Estimates, from a fitted model

For each compound: ML-estimated band gap [eV]; ML-estimated thermal conductivity [W/(m K)]; ML-estimated Debye temperature Θ_D [K]
ZrV$_{3}$Zn$_{6}$PN$_{12}$ 2.14 4.8 511
Ba3Sr6LiBi3Te14 0.90 0.46 170
Li$_{1.94}$As$_{0.4}$Se$_{1.06}$ 2.17 1.6 299
TlCuAsSe$_{3}$ 1.11 0.61 160
NaAlSiSe$_{4}$ 3.35 1.2 207
Be$_{2}$SiO$_{3.6}$S$_{0.4}$ 7.33 13 823
NaTm$_{0.06}$Y$_{0.94}$S$_{2}$ 3.95 3.5 344
NaSb(IO$_{3}$)$_{4}$ 3.88 1.3 233
K$_{2}$Mg$_{3}$Se$_{4}$ 3.56 1.6 233
TlCd$_{2}$AlS$_{4}$ 2.63 1.0 199
Mg2Si0.94Ge0.06O4 8.02 6.7 764
Gd$_{0.9}$Sc$_{1.1}$Se$_{3}$ 1.20 1.2 249
Pr4Hf4Rb3Ga3O20 4.76 2.3 433
Zn$_{3}$STe$_{2}$ 2.35 4.4 251
Zn0.7Mg0.3Ga2O4 4.63 8 549
TiSe$_{1.9}$S$_{0.1}$ (P$\bar{3}$m1, no. 164) 0.08 3.0 235